Surrogate-model predictions

{"compound": "tetragonal GeO2(100)/CdSnAs2(110) interface", "method": "ML-r2SCAN+rVV10", "separation work [J/m^2]": 0.69}
{"compound": "P63/mcm Mn5Ge3(10-10) on Fm-3m HfO2(110)", "method": "ML-r2SCAN+rVV10", "remark": "this method failed a lab check: work of separation", "separation work [J/m^2]": 1.5}
{"compound": "Fm-3m Co2FeSi(110) on Pnma LaGaO3(001)", "method": "ML-r2SCAN+rVV10", "remark": "this method failed a lab check: work of separation", "separation work [J/m^2]": 1.79}
{"compound": "CaO(100)/CaMoO4(001) interface", "method": "ML-r2SCAN+rVV10", "separation work [J/m^2]": 0.58}
{"compound": "Mo5Si3(110)/LaCd(110) interface", "method": "ML-r2SCAN+rVV10", "separation work [J/m^2]": 2.61}
{"compound": "Y(0001) on HfSi2(101) (C49 structure)", "method": "ML-r2SCAN+rVV10", "remark": "this method has passed no lab check, and failed one on pairs that react", "ideal work of separation (W_sep) [J/m^2]": 2.93}
{"compound": "TiGe2(111)/SrN6(011) interface", "method": "ML-r2SCAN+rVV10", "remark": "this method failed a lab check: work of separation", "separation work [J/m^2]": 0.44}
{"compound": "P4/mbm YB4(100) on P4/mmm CuAu(110)", "method": "ML-r2SCAN+rVV10", "separation work [J/m^2]": 2.68}
{"compound": "Al(111)/LuPd(111) interface", "method": "ML-r2SCAN+rVV10", "separation work [J/m^2]": 2.57}
{"compound": "monoclinic MoO2(010)/TaTe2(20-1) interface", "method": "ML-r2SCAN+rVV10", "separation work [J/m^2]": 0.35}
{"compound": "Ag2O3(110)/KLaS2(0001) interface", "method": "ML-r2SCAN+rVV10", "separation work [J/m^2]": 0.84}
{"compound": "Nb4O5(100)/ZrMo2O8(001) interface", "method": "ML-r2SCAN+rVV10", "remark": "this method failed a lab check: work of separation", "separation work [J/m^2]": 2.89}